Estimated by a model fitted to DFT

compound	theory	remark	work of separation [J/m^2]
rhombohedral cadmium cyanamide (01-12) covered by cubic SrMg(110)	ML-estimated r2SCAN+rVV10	this method failed a lab check: work of separation	1.18